Estimates from a network trained on simulations (not simulated directly).

Ba3NiTaNbO9 (P3m1), (01-11) surface by ML-r2SCAN meta-GGA -> surface energy σ 1.10 J/m²
HfPt3Ga4 (Pnma), (001) surface by ML-DFT (PBEsol) -> surface energy σ 1.34 J/m²